formula  space group  system  method  remark  result
BiHg₂OsO₆  No. 63  -  ML-hybrid DFT (HSE06)  -  clamped-ion dielectric permittivity ε(∞) 7.9
BaPdF5  C2/c  Ni on Ba's site  ML-r2SCAN with HSE06 band edges  further charges may be stable  (0/-) defect level above the top of the valence band 2.1 eV
ZrGe2O6  P21  -  ML-DFT-PBEsol  -  bulk modulus B0 74 GPa
Ag₂HgSiTe₄  No. 121  -  ML-DFT (r2SCAN)  -  E_form -0.1 eV per atom